* Zn$_5$PdSr$_6$ [Cmmm, No. 65]: ML-r2SCAN C13 21 GPa
* Sr3CdO4 [I-43m]: ML-r2SCAN shifted to the HSE06 gap threshold energy for direct absorption of 1 per micrometer 3.80 eV
* W$_4$Cu$_4$Zr$_3$ [I-42m, No. 121]: ML-r2SCAN R at λ = 450 nm 54.4 %
* Zn$_3$B$_2$O$_6$ [Pbam, No. 55]: ML-r2SCAN shifted to the HSE06 gap birefringence value (Δn) at λ = 589 nm 0.053